Surrogate-model predictions for real and hypothetical materials (not simulated directly).

Formula; Space group; Method; Solar absorptance at zero transmittance [%]
Y2Rh2Sn; No. 71; ML-r²SCAN; 46.0
NbNiAs; Pnma; ML-r²SCAN; 45.2
Hf4Pd4O3S8F; No. 121; ML-r²SCAN+rVV10; 69.1
Y4MgTc2Ir8; No. 160; ML-r²SCAN; 35.1
MgGa2Al3; No. 12; ML-r²SCAN; 11.5
Ti4GeC2Sb; No. 187; ML-r²SCAN; 43.6
Pb3SnSe4; No. 123; ML-r²SCAN+rVV10; 49.9
Y4BiTe2; No. 63; ML-r²SCAN+rVV10; 54.2